Learned estimates of DFT results for real and hypothetical materials (not simulated directly):

crystal  symmetry  method  result
Co22B6Sb  Fm-3m  ML-r²SCAN  stiffness matrix element C11 325 GPa
Sr3PbO4  Fmm2  ML-r2SCAN+SOC  conduction-band spin splitting 112.8 meV
Cs4KF5  Amm2  ML-r2SCAN+SOC  r²SCAN energy gap with spin-orbit interaction 6.04 eV
rutile CoF2(101) on top of tetragonal InGaSb2(112) [zincblende (110)]  -  ML-r2SCAN+rVV10 with HSE06 band edges  ΔEc (CoF2 relative to InGaSb2) 2.12 eV